Estimates, from a fitted model

# ML-estimated band gap E_g [eV]; ML-estimated enthalpy of formation [eV/atom]; ML-estimated Debye temperature [kelvins]
Fe$_{0.8}$Mn$_{0.2}$Cl$_{2}$, 3.69 -1.24 220
Cu2 O4 Si1, 2.60 -1.79 480
Mg2 Mn2 O1 Sb2, 0.79 -0.93 270
ZrSe$_{1.85}$S$_{0.15}$, 1.08 -1.53 220
Ca5Co2O12, 1.49 -2.12 440
KAs3PbO9, 3.82 -1.54 310
Mg2 N3 Sb1, 2.76 -0.56 530
In1.8Co0.2BP3O12, 4.30 -2.38 460
SnSb$_{3.4}$As$_{0.6}$Te$_{7}$, 0.38 -0.17 170
As1 Na1 Se6, 1.82 -0.30 170
Mg2 Se4 Si1, 3.02 -1.12 280
CdFe4NiO8, 1.86 -1.61 480
Pmn21 Zn4Te3S, 2.29 -0.69 240
C$_{5}$H$_{9}$O$_{7}$N$_{6}$SCl$_{3}$, 3.75 -0.36 270
V$_{0.66}$Al$_{0.34}$NO$_{0.05}$, 0.75 -1.34 780
Br3 K1 Ni1, 2.61 -1.24 160
Cs1 O2 Yb1, 4.24 -2.93 270
Ag2 Mg1 S4 Sn1, 2.17 -0.65 230
La$_{0.88}$Y$_{0.12}$H$_{3}$, 2.03 -0.61 400
Ag$_{2}$MnSe$_{0.6}$S$_{2.4}$, 1.26 -0.41 190
Al$_{0.81}$B$_{0.19}$N, 5.89 -1.51 950
Al1 Rb1 Te2 (#140), 2.63 -0.98 150
Co$_{3}$Sn$_{0.76}$In$_{1.24}$S$_{2}$, 0.33 -0.40 350
Ba1 Hf1 S4 Sr1, 2.41 -2.19 260